Surrogate-model predictions for possibly hypothetical materials (not first-principles results).

Calculations on CaLa3Ge2B2Au2 [P42/nnm] with ML-DFT-r2SCAN (remark: without LO-TO splitting) yield a highest optical phonon frequency at Γ of 678 cm⁻¹.

Calculations on a single Sm ↔ Ir site swap in SmIr3 [Cmcm] (charge: 0) with ML-r²SCAN+rVV10 yield a swap energy ΔE_swap for two nearby atoms of 3.21 eV.

Calculations on Mg4Rh4Pt3Ge6 [P4/nmm] with ML-DFT-r2SCAN yield a plasma frequency ωp of 3.40 eV.

Calculations on Mo2Se3O [P-6m2] with ML-r²SCAN and r²SCAN+rVV10 yield a static k value of 13.6.

Calculations on WAsS2 [P3] with ML-r²SCAN+rVV10 yield a predicted E_gap of 0.71 eV.

Calculations on LaAu3Zn [Pnma] with ML-DFT-r2SCAN yield a predicted E_gap of 0.00 eV.

Calculations on Ca24Cu7NiO32 [Cm] with ML-DFT-r2SCAN yield a compression modulus of 118 GPa.

With ML-RPBE, we obtain for a (11-22) slab of W2AlC [P-6m2] a RPBE adsorption energy of O of -1.54 eV.

Calculations on a substitutional titanium impurity at the tantalum site in scandium tantalate [Pnc2] (in the growth limit that most favours this defect) with ML-r²SCAN with HSE06 band edges (remark: further charges may be stable) yield a defect formation enthalpy with the Fermi energy at midgap of 0.10 eV.

Calculations on a neutral oxygen monovacancy in LiCoP2O7 [P21] (oxygen-rich environment) with ML-DFT-r2SCAN yield a formation energy E_f of 2.55 eV.

With ML-r²SCAN+rVV10, we obtain for Ga4Si3W2Au3S3N11 [C2/m] (remark: without LO-TO splitting) a highest optical phonon frequency at Γ of 1022 cm⁻¹.

Calculations on a (001) slab of Ba3(O2)4 [P-1] with ML-DFT-r2SCAN yield a surface energy γ of 0.25 J/m².

Calculations on an oxygen monovacancy in SnSb2O6 [C2/c] with ML-DFT-HSE06 (remark: further charges may be stable) yield an E(+1/0) - E_VBM of 1.02 eV.

With ML-DFT-r2SCAN, we obtain for the (114) surface of SnNi3 [I4/mmm] a r²SCAN adsorption energy of OH of -0.18 eV.

Calculations on I41/amd TiO2(112) on P63mc ZnO(10-10) with ML-r²SCAN+rVV10 (remark: this method failed a lab check) yield a work of separation per unit area of 1.21 J/m².

With ML-r²SCAN with HSE06 band edges, we obtain for a nitrogen monovacancy in calcium cyanamide [R-3m] (remark: further charges may be stable) an E(0/−1) - E_VBM of 4.36 eV.